| compound | symmetry | method | result |
|---|---|---|---|
| MnPdNiSc | F-43m | ML-r2SCAN meta-GGA | imaginary part of the dielectric constant due to interband transitions at 1.25 eV 11 |
| FrSbO5H4 | P-1 | ML-r2SCAN shifted to the HSE06 gap | direct absorption coefficient at 589 nm 0 per μm |